Surrogate-model predictions

monoclinic HfO2 in P21/c, complex of substitutional Ca on the Hf sublattice and a Be interstitial; surrogate HSE06 (remark: shallow levels aren't counted); E(0/-2) − E_VBM: 4.9 eV
Hf0.5Zr0.5O2 in hafnia's polar orthorhombic form, with Hf and Zr in alternate (001) planes, complex of an extra, interstitial H atom and a Li_i interstitial; ML-estimated HSE06 (remark: shallow levels aren't counted); (+2/0) level measured from the valence band maximum: 3.76 eV
alpha-Al2O3, substitutional Ca on the Al site immediately neighbouring interstitial Mn; ML-predicted HSE06 (remark: shallow levels aren't counted); +2/+1 charge-state transition energy above the VBM: 2.24 eV
alpha-quartz SiO2, Na at a Si site beside Hf replacing a Si atom; estimated HSE06 (remark: shallow levels aren't counted); ε(-1/-2) above the valence band maximum: 3.97 eV
wurtzite AlN, Be_i interstitial beside a Li atom occupying an Al site; ML-predicted HSE06 (remark: shallow levels aren't counted); ε(+1/0) referenced to the valence band edge: 0.72 eV
silicon, single N interstitial in the first coordination shell of one Li atom in an interstitial position; ML-HSE06 (remark: shallow levels aren't counted); E(+1/0) − E_VBM: 0.17 eV
β-Ga2O3, Mo-on-Ga substitution paired with the Li interstitial at nearest-neighbour distance; surrogate HSE06 (remark: shallow levels aren't counted); ε(+4/+3) referenced to the valence band edge: 1.05 eV
4H-SiC, F_i-K_i pair; estimated HSE06 (remark: shallow levels aren't counted); transition level for +2/0 relative to the VBM: 0.55 eV